Properties predicted by machine learning for materials that may not exist (not first-principles results)

* Hf₈AgNdCa₂Sr₄O₂₄ in P1, No. 1: ML-r2SCAN meta-GGA G 90 GPa
* Sm8Pd7ZnBi16 in I-4m2: ML-DFT (PBEsol) G 28 GPa